# Approximate values from a learned model for possibly hypothetical materials (not first-principles results)

Formula & Functional & Remark & Schottky barrier height for electrons [eV] \\
\hline
In$_2$AsP(001) contacted by Zr$_2$Cu & ML-r2SCAN with HSE06 band edges & this method failed a lab check & -0.14 \\
AlGaN$_2$(0001) contacted by scandium & ML-r2SCAN with HSE06 band edges & this method failed a lab check & 1.55 \\
aluminum nitride (000$\bar{1}$) contacted by AuGa & ML-r2SCAN with HSE06 band edges & this method failed a lab check & 2.73 \\
WRh3 on c-BN(110) & ML-r2SCAN with HSE06 band edges & this method failed a lab check & 3.06 \\
silicon(110) contacted by MgGa$_2$, with segregated Er & ML-r2SCAN with HSE06 band edges & this method failed a lab check; 4f levels left out & 0.48 \\
AlGaN$_2$(000$\bar{1}$) contacted by ZrW$_2$ & ML-r2SCAN with HSE06 band edges & this method failed a lab check & 0.97 \\
silicon(111) contacted by YZn$_{12}$, with segregated As & ML-r2SCAN with HSE06 band edges & this method failed a lab check & 0.37 \\
InGaAs$_2$(001) contacted by lanthanum monosilicide & ML-r2SCAN with HSE06 band edges & this method failed a lab check & -0.38 \\
Pd5In3 on AlGaN2(000-1) & ML-r2SCAN with HSE06 band edges & this method failed a lab check & 3.08 \\
silicon(111) contacted by LaCu$_2$, with segregated Bi & ML-r2SCAN with HSE06 band edges & this method failed a lab check & 0.35 \\
InAlAs$_2$(110) contacted by diplatinum silicide & ML-r2SCAN with HSE06 band edges & this method failed a lab check & 0.58 \\
ScGa2 on Si(110) & ML-r2SCAN with HSE06 band edges & this method failed a lab check & 0.35 \\
AlGaAs$_2$(001) contacted by ScSn$_2$ & ML-r2SCAN with HSE06 band edges & this method failed a lab check & 0.56 \\
cadmium sulfide (10$\bar{1}$0) contacted by trichromium silicide & ML-r2SCAN with HSE06 band edges & this method failed a lab check & 0.17 \\
AlGaN$_2$(0001) contacted by MgIn & ML-r2SCAN with HSE06 band edges & this method failed a lab check & 1.89 \\
Nb3Sn on Ge(001) & ML-r2SCAN with HSE06 band edges & this method failed a lab check & 0.52 \\
zinc oxide (0001) contacted by YPb$_2$ & ML-r2SCAN with HSE06 band edges & this method failed a lab check & -0.63 \\
HfNi2Si2 on SiGe(001) & ML-r2SCAN with HSE06 band edges & this method failed a lab check & 0.72 \\
c-BN(110) contacted by platinum monobismuthide & ML-r2SCAN with HSE06 band edges & this method failed a lab check & 2.36 \\
c-BN(110) contacted by Hf$_4$CuSi$_4$ & ML-r2SCAN with HSE06 band edges & this method failed a lab check & 3.05 \\
TiB on β-Ga2O3(010) & ML-r2SCAN with HSE06 band edges & this method failed a lab check & 0.14 \\
aluminum phosphide (001) contacted by NbIr & ML-r2SCAN with HSE06 band edges & this method failed a lab check & 0.62 \\
boron phosphide (001) contacted by trinickel boride & ML-r2SCAN with HSE06 band edges & this method failed a lab check & 1.30 \\
AlGaAs$_2$(001) contacted by MgIn & ML-r2SCAN with HSE06 band edges & this method failed a lab check & 0.81 \\